# A fitted model's guesses for real and hypothetical materials (not first-principles results)

We ran ML-r2SCAN+rVV10 with HSE06 band edges on monoclinic In2Ge2O7(110) covered by cubic KMnF3(110), lattice match 2 and found that its conduction band discontinuity ΔE_c (positive if higher in KMnF3) is 2.78 eV.

When cubic InP(110) covered by orthorhombic BiGaO3(001) is calculated with ML-r2SCAN+rVV10 with HSE06 band edges, the conduction band discontinuity ΔE_c (positive if higher in BiGaO3) is 0.04 eV.